Rough figures, taken from calculations and perturbed at random.

The value we adopt for the approximate hybrid DFT (HSE06) shift in band alignment of In$_{0.25}$Ga$_{0.75}$N with respect to GaN of interfacial Zn occupying Ga or In lattice sites in the In$_{0.25}$Ga$_{0.75}$N/GaN(0001) heterostructure (2.85×10¹⁴ per cm²) is 0.15 eV.
In approximate r2SCAN (VASP, on a learned potential's structure, cutoff ev: 450, mesh ang: 32, semicore: True), the segregation energy normalized by the number of defects associated with a Σ3(112) GB in W with Si segregated to the small-volume substitutional site is 0.00 eV.
Within the approximate r2SCAN+rVV10 with HSE06 band edges approximation, the band offset CBM(top layer) − CBM(bottom layer) for 1L-HfNBr/1L-PtSe$_{2}$ takes the value about 0.1 eV.
The approximate hybrid DFT (HSE06) association energy (positive means attraction) for neutral defects for the ($\mathrm{S_{Ge}}$–$\mathrm{In_{Ge}}$) defect complex in germanium (Ge) is about 2.27 eV.
What does approximate r2SCAN+rVV10 with HSE06 band edges give for the n-SBH of an orthorhombic Ni$_{2}$Ge(001) contact to Ruddlesden-Popper Ba$_{2}$ZrS$_{4}$(001) (remark: this method failed a lab check: a barrier's change between two metals on one substrate)? about -0.59 eV.
Note that the approximate HSE06+SOC band offset VBM(first layer) − VBM(second layer) for the InAlAs (In content 18.75%)/InAlP (In content 68.75%) heterojunction, coherently strained to (001)-oriented InP is 0.17 eV.
Approximate DFT (r2SCAN) predicts the metastable ε(4+/3+) − E$_{v}$ for C on O's site next to Ga on Zr's site in monoclinic ZrO2 (P21/c) to be about 0.55 eV.
For the energy of segregation from the silicon interior to the interface of Ge in place of Si at the interface of GaP on Si(001) (1.69×10¹⁴ per cm²), approximate DFT (r2SCAN) yields -0.1 eV.
